Estimates, from a fitted model

For each compound: ML-estimated resistivity ρ [μΩ cm]; ML-estimated thermal conductivity [W/(m K)]; ML-estimated energy of formation [eV/atom]; ML-estimated mean atomic volume [Å³]
AgNdGe3: 54, 15.0, -0.48, 20
In8Ir2S: 231, 2.39, -0.31, 23
Sn4Li6Ba5: 156, 1.31, -0.58, 31
Cr2SrP2: 51, 18.5, -0.75, 18.2
ReTi3C2: 54, 25.4, -0.8, 12.1
ZrTiTaMoHfC5: 103, 14.3, -0.8, 11.5
MoCeAs3 (Pbcm): 193, 2.80, -0.8, 20
NbTaScHfC4 (Fm-3m): 51, 23.5, -0.9, 11.8
Co7Ca4Si7: 25.8, 36.4, -0.57, 15.4
Pb0.16Al0.84: 17.9, 44.1, 0.06, 19.5
Bi2Gd (Cmce): 74, 11.1, -0.72, 30
Pd6Sn23: 36.6, 21.3, -0.29, 23
Pt0.97Ni0.03: 12.8, 59, 0.04, 15.0
Cu9Mg3Ca2As7: 88, 6.4, -0.46, 16.8
PdTmY (Pnma): 84, 8.7, -0.72, 25
PtFeSi (Pnma): 215, 4.73, -0.49, 13.3
Mn2Ge2Au: 93, 9.7, -0.12, 16.3
Fe2BaGe2: 258, 2.11, -0.35, 20
CeSbCo3: 112, 3.58, -0.48, 16.0
SnCd3Mn2Ho3Ce: 109, 2.54, -0.42, 24
Lu4PtCd0.5Ag0.5: 94, 7.5, -0.63, 24
NiMnP2: 118, 7.8, -0.49, 12.3
Zn6Er2Ge3: 72, 5.5, -0.43, 18.0
CdNiP (F-43m): 30.9, 27.3, -0.34, 15.8
ScSi3: 30.9, 29.6, -0.39, 16.0
La2LiSi4F2: 68, 11.3, -1.7, 18.5
SrFe2As0.9P1.1: 147, 3.62, -0.76, 17.6
Ba6Ge5N: 257, 0.79, -0.68, 32
CuLaAsO: 343, 2.55, -2.0, 17.6
PrGeTe (I4_1md): 144, 5.8, -1.2, 27
EuFe2As0.69P1.31: 262, 3.79, -0.8, 16.9
ZrPdSi: 194, 8.1, -1.0, 16.3